1. Ta5Nb3Si3C (space group R3): ML-DFT (r2SCAN) cohesive energy per atom 7.30 eV atom⁻¹
2. Zr3Nb3Ge2 (space group R32): ML-DFT (r2SCAN) cohesive energy per atom 5.92 eV atom⁻¹